Estimated by a model fitted to DFT

## P63/mmc Ti2AlN(0001) on I4/mcm CuAl2(101)
ML-r²SCAN+rVV10 results
work of separation: 3.9 J/m²

## cubic CdSe(100) with a MnPt(001) overlayer
ML-r²SCAN+rVV10 results
remark: this method failed a lab check: work of separation
work of separation: 1.8 J/m²